Machine-learning estimates (not calculations).

amorphous Si65Y27Sr8 oxynitride with 13% N | an ML model of a learned potential | density: 3.39 g cm⁻³
amorphous Ge–Te (53 at.% Ge and 47 at.% Te) | an ML model of a learned potential | density: 5.38 g cm⁻³
amorphous Ge28S72 | an ML model of a learned potential | density: 2.30 g cm⁻³
amorphous Ga–Ge–Se–S (12 at.% Ga, 35 at.% Ge, 20 at.% Se and 33 at.% S) | an ML model of a learned potential | density: 3.99 g cm⁻³
amorphous Al–Te–S (27 at.% Al, 58 at.% Te and 15 at.% S) | an ML model of a learned potential | density: 4.55 g cm⁻³
amorphous titanium magnesium silicon oxide (Mg/(Ti+Mg+Si) = 0.41, Si/(Ti+Mg+Si) = 0.07) | an ML model of a learned potential | density: 3.80 g cm⁻³
amorphous tantalum yttrium silicon oxide (Y/(Ta+Y+Si) = 0.2, Si/(Ta+Y+Si) = 0.19) | an ML model of a learned potential | density: 5.88 g cm⁻³
amorphous Ge–Se–S (13 at.% Ge, 28 at.% Se and 59 at.% S) | an ML model of a learned potential | density: 2.78 g cm⁻³
amorphous Sb23Te31Se46 | an ML model of a learned potential | density: 5.37 g cm⁻³
amorphous lanthanum yttrium oxide (La₀.₆₈Y₀.₃₂O₁.₅) | an ML model of a learned potential | density: 5.48 g cm⁻³
amorphous AlSiON (21.9 at.% Al, 17.2 at.% Si, 48.1 at.% O and 12.8 at.% N) | an ML model of a learned potential | density: 2.75 g cm⁻³
amorphous Se85Sc15 oxynitride with 22% N | an ML model of a learned potential | density: 3.84 g cm⁻³
amorphous silicon strontium aluminum oxide (Sr/(Si+Sr+Al) = 0.3, Al/(Si+Sr+Al) = 0.28) | an ML model of a learned potential | density: 3.15 g cm⁻³
amorphous As–Te–Se (7 at.% As, 82 at.% Te and 11 at.% Se) | an ML model of a learned potential | density: 5.65 g cm⁻³
amorphous Si84Mg9Al7 oxide | an ML model of a learned potential | density: 2.25 g cm⁻³
amorphous Ge22As20Te58 | an ML model of a learned potential | density: 5.21 g cm⁻³